* Ba₄Ca₇La₄ThSn₁₆ (P4/mmm, no. 123): ML-r2SCAN plasma energy ħω_p 3.05 eV
* 1L WSSe (Se side down) supported on In(101): ML-r2SCAN+rVV10 unrelaxed separation energy per unit area 0.40 J/m2
* Zr₈Co₂Ni (C2/m, no. 12): ML-r2SCAN plasma energy ħω_p 2.25 eV
* NaVO₃ (112̄0) (R3̄c, no. 167), from the bulk band edges: ML-HSE06 valence band maximum below the vacuum level 8.40 eV
* SrIn₄Sn (0001) (P6/mmm, no. 191): ML-r2SCAN work function Φ 3.77 eV
* Au₂As (I4̄, no. 82): ML-r2SCAN direction-averaged coefficient of linear thermal expansion (CLTE) at 300 K 12.0 10⁻⁶/K
* amorphous Se61Li20P19 oxide: ML-r2SCAN+rVV10 (remark: a learned potential made the glass) formation energy E_f -1.51 eV/atom
* Li₂ZnSiS₄ (001) (P1̄, no. 2): ML-r2SCAN valence band maximum below the vacuum level 6.18 eV
* AlHfNbO₆ (P2₁/c, no. 14): ML-r2SCAN hole effective mass mh* 2.98 m_0
* amorphous Al51Hf29Sc20 oxide: ML-r2SCAN with HSE06's shift (remark: a learned potential made the glass; this method failed a lab check) predicted Tauc bandgap Eg 5.77 eV
* Ti3Ta on amorphous ZrO2 with 7 O/nm² between them: ML-r2SCAN (remark: a learned potential made the glass) unrelaxed interfacial separation energy per unit area 3.52 J/m2
* LiAsF₆ (R3̄, no. 148), fluorine monovacancy (V(F)): ML-HSE06 (remark: further charges may be stable) acceptor ionization energy (0/-) 5.74 eV